Within ML-r²SCAN+rVV10, Cu (001) on a SiO2 (100) (rutile type) substrate (remark: this method failed a lab check) is found to have a wetting angle of 142 °.

Within ML-r²SCAN, Rh2Ni12Co3K (C2/m) is found to have a Debye temperature T_D of 402 K.

Within ML-r²SCAN+rVV10, RhMg2 (Fd-3m) is found to have an elastic modulus of 96 GPa.

Within ML-r²SCAN, Ac2C3O9 (I213) is found to have a zero-point energy of 102 meV atom⁻¹.